Estimated by a model fitted to DFT

crystal	case	theory	remark	transition level below conduction band (+2/+1) [eV]
GaN	copper–gallium defect pair (Cu(Ga)–Ga(i))	ML-estimated HSE06	shallow levels aren't counted	3.14